Estimated by a model fitted to DFT

At the ML-predicted r²SCAN+rVV10 level, Li(110) on TiSi2(111) (C49 structure) (remark: this method has passed no lab check, and failed one on pairs that react) shows a W_sep of 1.94 J/m².
At the ML-predicted r²SCAN+rVV10 level, a film of ScPO4(110) (I4_1/amd) on Te2SO7(010) (Pmn2_1) shows a W_sep of 0.31 J/m².